{"compound": "interface of CaSn0.5Ti0.5O3 with Ba0.5Ca0.5TiO3, pseudomorphic on SrTiO3(001)", "method": "an ML model of a dielectric-dependent hybrid + spin-orbit coupling", "remark": "this method failed a lab check", "valence band lineup (CaSn0.5Ti0.5O3 measured from Ba0.5Ca0.5TiO3) [eV]": -0.70}
{"compound": "CaZr0.75Ti0.25O3/BiScO3 on LSAT(001)", "method": "an ML model of a dielectric-dependent hybrid + spin-orbit coupling", "remark": "this method failed a lab check", "valence band lineup (CaZr0.75Ti0.25O3 measured from BiScO3) [eV]": -1.29}
{"compound": "interface of K0.5Ag0.5NbO3 with La0.5Bi0.5ScO3, pseudomorphic on CaZrO3(001)", "method": "an ML model of a dielectric-dependent hybrid + spin-orbit coupling", "remark": "this method failed a lab check", "valence band lineup (K0.5Ag0.5NbO3 measured from La0.5Bi0.5ScO3) [eV]": -0.44}
{"compound": "interface of β-Al0.25In0.25Ga1.5O3 with β-AlGaO3, pseudomorphic on β-In0.5Ga1.5O3(−201)", "method": "an ML model of a dielectric-dependent hybrid + spin-orbit coupling", "remark": "this method failed a lab check", "valence band lineup (β-Al0.25In0.25Ga1.5O3 measured from β-AlGaO3) [eV]": 0.19}
{"compound": "interface of Ba0.5Pb0.5SnO3 with PbSnO3, pseudomorphic on BaZr0.75Ti0.25O3(001)", "method": "an ML model of a dielectric-dependent hybrid + spin-orbit coupling", "remark": "this method failed a lab check", "valence band lineup (Ba0.5Pb0.5SnO3 measured from PbSnO3) [eV]": -0.47}
{"compound": "interface of β-Al1.25Ga0.75O3 with β-Al0.25In0.5Ga1.25O3, pseudomorphic on β-Al1.5In0.25Ga0.25O3(−201)", "method": "an ML model of a dielectric-dependent hybrid + spin-orbit coupling", "remark": "this method failed a lab check", "valence band lineup (β-Al1.25Ga0.75O3 measured from β-Al0.25In0.5Ga1.25O3) [eV]": -0.72}
{"compound": "interface of β-In0.25Ga1.75O3 with β-Al0.25In0.25Ga1.5O3, pseudomorphic on β-Al0.25Ga1.75O3(−201)", "method": "an ML model of a dielectric-dependent hybrid + spin-orbit coupling", "remark": "this method failed a lab check", "valence band lineup (β-In0.25Ga1.75O3 measured from β-Al0.25In0.25Ga1.5O3) [eV]": 0.01}
{"compound": "interface of β-Al0.75Ga1.25O3 with β-Al1.25Ga0.75O3, pseudomorphic on β-Al1.25In0.25Ga0.5O3(−201)", "method": "an ML model of a dielectric-dependent hybrid + spin-orbit coupling", "remark": "this method failed a lab check", "valence band lineup (β-Al0.75Ga1.25O3 measured from β-Al1.25Ga0.75O3) [eV]": 0.17}
{"compound": "interface of LaAl0.5Lu0.5O3 with Ba0.5Ca0.5HfO3, pseudomorphic on SrHf0.75Ti0.25O3(001)", "method": "an ML model of a dielectric-dependent hybrid + spin-orbit coupling", "remark": "this method failed a lab check", "valence band lineup (LaAl0.5Lu0.5O3 measured from Ba0.5Ca0.5HfO3) [eV]": 0.74}
{"compound": "interface of SrHfO3 with K0.5Na0.5TaO3, pseudomorphic on SrSnO3(001)", "method": "an ML model of a dielectric-dependent hybrid + spin-orbit coupling", "remark": "this method failed a lab check", "valence band lineup (SrHfO3 measured from K0.5Na0.5TaO3) [eV]": -0.39}
{"compound": "interface of BiScO3 with PbTiO3, pseudomorphic on KTa0.5Sb0.5O3(001)", "method": "an ML model of a dielectric-dependent hybrid + spin-orbit coupling", "remark": "this method failed a lab check", "valence band lineup (BiScO3 measured from PbTiO3) [eV]": -0.26}
{"compound": "interface of PbTiO3 with SrZr0.25Ti0.75O3, pseudomorphic on SrTiO3(001)", "method": "an ML model of a dielectric-dependent hybrid + spin-orbit coupling", "remark": "this method failed a lab check", "valence band lineup (PbTiO3 measured from SrZr0.25Ti0.75O3) [eV]": 1.21}
{"compound": "interface of La0.5Bi0.5LuO3 with Sr0.5Ca0.5ZrO3, pseudomorphic on BaTiO3(001)", "method": "an ML model of a dielectric-dependent hybrid + spin-orbit coupling", "remark": "this method failed a lab check", "valence band lineup (La0.5Bi0.5LuO3 measured from Sr0.5Ca0.5ZrO3) [eV]": 1.50}
{"compound": "K0.5Na0.5TaO3/LaAl0.25Sc0.75O3 on SrTiO3(001)", "method": "an ML model of a dielectric-dependent hybrid + spin-orbit coupling", "remark": "this method failed a lab check", "valence band lineup (K0.5Na0.5TaO3 measured from LaAl0.25Sc0.75O3) [eV]": -0.29}
{"compound": "β-AlGaO3/β-AlIn0.25Ga0.75O3 on β-Al0.25Ga1.75O3(001)", "method": "an ML model of a dielectric-dependent hybrid + spin-orbit coupling", "remark": "this method failed a lab check", "valence band lineup (β-AlGaO3 measured from β-AlIn0.25Ga0.75O3) [eV]": 0.01}
{"compound": "interface of β-Al0.75Ga1.25O3 with β-In0.5Ga1.5O3, pseudomorphic on β-Al0.5Ga1.5O3(001)", "method": "an ML model of a dielectric-dependent hybrid + spin-orbit coupling", "remark": "this method failed a lab check", "valence band lineup (β-Al0.75Ga1.25O3 measured from β-In0.5Ga1.5O3) [eV]": -0.24}